At the ML-r²SCAN+rVV10 level, a Ca3Mg2Cu2P4(0001) slab (space group P-3m1) shows an IP of 2.72 eV.
According to ML-r²SCAN+rVV10, a Ti2Ge3O10(010) slab (space group Cmm2) has an IP of 7.93 eV.
According to ML-DFT (r2SCAN), the (100) surface of Cs2NaP3O6S3 (space group P213) has an IP of 5.80 eV.
According to ML-DFT (r2SCAN), the (010) face of RbVO(P2O7) (space group P21/c) has an IP of 7.08 eV.
At the ML-DFT (r2SCAN) level, a Sr3Ga3Te6As5(103) slab (space group I-42m) shows an IP of 4.72 eV.
According to ML-DFT (r2SCAN), an InRuO3(001) slab (space group C2/c) has an IP of 4.70 eV.
According to ML-r²SCAN+rVV10, an Ag2CdGeTe4(223) slab (space group P1) has an IP of 5.28 eV.
According to ML-r²SCAN+rVV10, a SrTiSnS4(101) slab (space group Pnma) has an IP of 5.04 eV.
At the ML-DFT (r2SCAN) level, the (10-14) surface of PrTbAl2O6 (space group R32) (remark: 4f levels left out) shows an IP of 6.60 eV.
At the ML-DFT (r2SCAN) level, a GeTcO3(01-12) slab (space group R-3) shows an IP of 5.03 eV.
At the ML-r²SCAN+U level, the (10-10) surface of CuAmO2 (space group P63/mmc) shows an IP of 4.07 eV.
At the ML-DFT (r2SCAN) level, the (110) face of ZnBr2 (zinc bromide) (space group P213) shows an IP of 7.21 eV.